## cubic RuIrCo2 (space group Fm-3m), (2 1 1) surface
ML-RPBE results
N adsorption energy (RPBE): -0.5 eV

## Ca2SnO4(010)/Ga3PO7(11-20)
ML-r2SCAN+rVV10 results
remark: this method failed a lab check
interface separation energy: 2.3 J/m^2

## MgO2H2(0001)/Ti2O(01-11)
ML-r2SCAN+rVV10 results
remark: this method failed a lab check
interface separation energy: 1.0 J/m^2

## Ni(001)/scheelite-structured PbWO4(001) stack
ML-r2SCAN+rVV10 with HSE06 band edges results
n-type barrier height: 1.6 eV

## triclinic Sc2Sr2Se5 (space group P-1)
ML-r²SCAN results
average lattice thermal conductivity κL at 300 K without isotope scattering (Boltzmann transport equation, r2SCAN): 1.8 W m-1 K-1

## amorphous Zr63Hf31B6 oxide
ML-r2SCAN+rVV10 results
remark: a learned potential made the glass
Young's modulus: 139 GPa

## orthorhombic ReMo3C4 (space group Fmm2)
ML-r²SCAN results
shear modulus: 249 GPa

## tetragonal Pd3Ti4 (space group I4/mmm), (1 0 0) surface
ML-r²SCAN results
vacuum work function: 3.8 eV

## amorphous Ga78Al9Zr7Y6 oxynitride with 45% N
ML-r2SCAN with HSE06's shift results
remark: a learned potential made the glass; this method failed a lab check
estimated Tauc gap: 3.1 eV

## rhombohedral Bi3SbTe6 (space group R-3m), Fe_Te
ML-r2SCAN+rVV10 with HSE06 band edges results
remark: further charges may be stable
charge-state transition level (-/0) referenced to the VBM: 0.2 eV

## interface of AlGaAs (Al fraction 0.1875) with In0.1875Al0.0625Ga0.75Sb, pseudomorphic on GaAs(001)
ML-HSE06 with spin–orbit coupling results
remark: this method failed a lab check
conduction band discontinuity ΔEc (positive if higher in In0.1875Al0.0625Ga0.75Sb): 0.0 eV

## rock-salt MgO, (1 1 0) surface, from the bulk band edges
ML-r²SCAN results
valence band maximum below the vacuum level: 5.6 eV

## triclinic NbNiAg3O5 (space group P1)
ML-r2SCAN+U, with HSE06's ε∞ results
static relative permittivity: 18

## Ga(010) on ZnAl2O4(001) (spinel structure)
ML-r2SCAN+rVV10 with HSE06 band edges results
n-type barrier height: 2.6 eV

## orthorhombic ZnCaS2 (space group Pna21), In_Ca
ML-HSE06 results
remark: further charges may be stable
charge-state transition level (0/+) referenced to the VBM: 2.6 eV

## rhombohedral Al2CaSb2O7 (space group R32), (11-23) surface
ML-r²SCAN results
valence band maximum below the vacuum level: 5.6 eV